Surrogate-model predictions

| Formula | Method | Remark | Work of separation [J/m²] |
|---|---|---|---|
| P-6m2 MoP(10-10) grown on Pnma YScO3(001) | ML-predicted r2SCAN+rVV10 | this method failed a lab check: work of separation | 1.25 |